Surrogate-model predictions

compound & method & remark & work of separation [J/m²] \\
\hline
cubic CoGa(110) on a rhombohedral GaGeTe(0001) substrate & estimated r2SCAN+rVV10 & this method failed a lab check: work of separation & 0.47 \\